Task: estimate the ML-r²SCAN+rVV10 with HSE06 band edges result for Zr3GeO8(101) covered by Cr3C2(001) (remark: this method failed a lab check).
Answer: φBn 1.5 eV

Q: What does ML-r²SCAN with hybrid band edges give for the Pt0.7Zn0.3O1.7/GaN insulator-semiconductor interface (remark: a learned potential made the glass; this method failed a lab check)?
A: The conduction band offset Ec(Pt0.7Zn0.3O1.7) − Ec(GaN) is 0.8 eV.

Task: estimate the ML-r²SCAN+rVV10 result for Fm-3m HfN(100) on P63/mmc Na3P(10-10), fit 2 (remark: this method failed a lab check).
Answer: work per unit area to separate the interface into two free surfaces 0.6 J/m²

Q: What does ML-DFT-r2SCAN give for Ni2Al5 (space group C2/c)?
A: The predicted energy gap is 0.0 eV.

Task: estimate the ML-G0W0 with spin-orbit coupling result for S3Tl2 (space group P-3m1).
Answer: predicted energy gap 0.6 eV

Task: estimate the ML-DFT-r2SCAN result for Os3Nb deposited on Al2O3 (remark: a learned potential made the glass; this method failed a lab check).
Answer: metal gate effective work function 4.3 eV

Q: What does ML-r²SCAN+rVV10 give for amorphous Ga71P20Al9 oxide (remark: a learned potential made the glass)?
A: The volumetric mass density is 4.3 g/cm3.

Q: What does ML-r²SCAN+rVV10 give for amorphous Si18.4Zr16.3O56.8N8.5 (remark: a learned potential made the glass)?
A: The volumetric mass density is 3.9 g/cm3.

Task: estimate the ML-r²SCAN+rVV10 with HSE06 band edges result for P-1 In4Sn3O12(001) on F-43m InSb(110).
Answer: valence band offset Ev(In4Sn3O12) − Ev(InSb) -2.9 eV

Task: estimate the ML-r²SCAN with HSE06's shift result for amorphous Hf59Co23La18 oxide (remark: a learned potential made the glass; this method failed a lab check).
Answer: predicted optical band gap (Tauc) 4.4 eV

Task: estimate the ML-DFT-r2SCAN result for the Al2BiPd5(1 0 1) surface (space group I4/mmm).
Answer: work function Φ 4.4 eV

Q: What does ML-DFT-r2SCAN give for Ir5Zn3 (space group Pbam)?
A: The shear elastic modulus is 101 GPa.

Q: What does ML-DFT-r2SCAN give for O in Al at 650 K?
A: The grain boundary segregation free energy is -0.3 eV.

Task: estimate the ML-DFT-HSE06 result for the Nb3O6Y(10-10) surface (space group P6_3/mcm) (from the bulk band edges).
Answer: ionisation energy 3.9 eV

Task: estimate the ML-r²SCAN+rVV10 with HSE06 band edges result for YF3(010) covered by Mo(111) (remark: this method failed a lab check).
Answer: φBn 3.0 eV

Task: estimate the ML-r²SCAN with HSE06 band edges result for Ag3Sn on GaSb(001) (remark: this method failed a lab check).
Answer: φBn 0.4 eV